{"formula": "Nd(0001) [P63/mmc] deposited on Li3Sb(110) [Fm-3m], coincidence cell 3", "xc": "ML-r²SCAN+rVV10 with HSE06 band edges", "remark": "this method failed a lab check; 4f levels left out", "electron barrier [eV]": 0.23}